{"compound": "Ba2NiN2", "space_group": "#139", "method": "ML-r2SCAN", "estimated bandgap [eV]": 0.9}
{"compound": "VRh2Ir", "space_group": "#63", "method": "ML-r2SCAN", "plasma frequency [eV]": 4.9}
{"compound": "Ag2HfSiO5", "space_group": "Cmcm", "system": "(150) surface", "method": "ML-r2SCAN", "E_vac − E_VBM [eV]": 5.8}
{"compound": "Na2HgO2", "space_group": "#139", "system": "Hg-site Li", "method": "ML-DD-RSH-CAM", "remark": "further charges may be stable", "(0/−) level relative to the valence band maximum [eV]": 2.8}
{"compound": "Hf4NbRh5", "space_group": "P4/mmm", "method": "ML-r2SCAN", "shear modulus [GPa]": 47}
{"compound": "Mg2Co6NiO12", "space_group": "#164", "method": "ML-r2SCAN", "formation enthalpy [eV/atom]": -1.6}
{"compound": "CdEu2OsO6", "space_group": "#14", "method": "ML-r2SCAN", "formation enthalpy [eV/atom]": -2.2}
{"compound": "AgInSiS4(100) slab", "space_group": "#82", "method": "ML-r²SCAN+rVV10", "E_vac − E_VBM [eV]": 6.5}
{"compound": "amorphous Ni50Zr32P18 alloy", "method": "ML-r2SCAN", "remark": "a learned potential made the glass", "formation energy relative to the pure elements [eV/atom]": -0.7}
{"compound": "CdP2", "space_group": "P43212", "system": "Ge on P's site", "method": "ML-r²SCAN with HSE06 band edges", "remark": "further charges may be stable", "(0/−) level relative to the valence band maximum [eV]": 0.8}
{"compound": "a-(Ta2O5)0.681(BaO)0.319", "method": "ML-r²SCAN+rVV10", "remark": "a learned potential made the glass", "elastic modulus (E) [GPa]": 76}
{"compound": "Ca3LaSb3", "space_group": "#198", "system": "temperature: 300", "method": "ML-r²SCAN+rVV10", "r2SCAN-BTE orientationally averaged lattice thermal conductivity at 300 K in the isotopically pure limit [W/(m K)]": 1.6}
{"compound": "a-(SnO2)0.88(In2O3)0.047(SiO2)0.073", "method": "ML-r2SCAN", "remark": "a learned potential made the glass", "static relative permittivity": 14}
{"compound": "Sc5MgCo4", "space_group": "#123", "method": "ML-r2SCAN", "shear modulus [GPa]": 52}
{"compound": "HfSi2 on O-terminated diamond(001)", "method": "ML-r²SCAN with HSE06 band edges", "remark": "this method failed a lab check", "n-SBH [eV]": 3.0}
{"compound": "BaSbSe2F(011) slab", "space_group": "#2", "system": "from the bulk band edges", "method": "ML-r²SCAN+rVV10", "E_vac − E_VBM [eV]": 5.2}
{"compound": "Co5Ir", "space_group": "#38", "method": "ML-r2SCAN", "shear modulus [GPa]": 93}
{"compound": "Ca2MgWO6", "space_group": "#87", "method": "ML-HSE06", "estimated bandgap [eV]": 4.7}
{"compound": "BaFe2O(GaO3)2(0001) slab", "space_group": "#155", "system": "from the bulk band edges", "method": "ML-HSE06", "E_vac − E_VBM [eV]": 5.0}
{"compound": "Ba3Ti3Zn4Si12O37", "space_group": "#7", "system": "O-site S", "method": "ML-HSE06", "remark": "further charges may be stable", "(0/−) level relative to the valence band maximum [eV]": 5.0}
{"compound": "Ca6SnO8", "space_group": "#60", "method": "ML-r2SCAN", "r2SCAN-BTE orientationally averaged lattice thermal conductivity at 300 K in the isotopically pure limit [W/(m K)]": 7}
{"compound": "Ag6MnAu12", "space_group": "R-3", "method": "ML-r²SCAN+U", "remark": "without LO-TO splitting", "highest Γ-point phonon frequency [cm⁻¹]": 173}
{"compound": "amorphous Ag65Sb35 alloy", "method": "ML-r²SCAN with HSE06's shift", "remark": "a learned potential made the glass; this method failed a lab check", "estimated E_g (Tauc) [eV]": 1.1}
{"compound": "Cs4RhO5", "space_group": "I4", "method": "ML-r2SCAN", "hole mass [m_0]": 21}